compound & symmetry & functional & ρ·λ [×10⁻¹⁶ Ω m²] \\
\hline
Li3Ga7 & R-3m & ML-DFT-r2SCAN & 14 \\
Sr2FeSnO6 & P4/mmm & ML-r²SCAN+U & 61 \\
PdPt & P$\bar{6}$m2 & ML-DFT-r2SCAN & 5.5 \\
SnTl$_{3}$Au$_{4}$Ba$_{2}$ & P$\bar{4}$m2 & ML-DFT-r2SCAN & 20 \\
Tc$_{2}$HgYO$_{8}$ & P$\bar{3}$m1 & ML-r²SCAN+rVV10 & 64 \\
Y2MgAs9 & R3m & ML-DFT-r2SCAN & 36 \\
RhMnScSi$_{2}$ & I$\bar{4}$m2 & ML-DFT-r2SCAN & 26 \\
TiAgTe$_{2}$PtSe$_{2}$ & R3 & ML-r²SCAN+rVV10 & 45 \\